Estimates from a network trained on simulations for known or invented materials.

| crystal | symmetry | functional | mean electron effective mass [m_e] |
|---|---|---|---|
| Ca3FeCu2As2O11 | P21/c | ML-r²SCAN+U | 4.0 |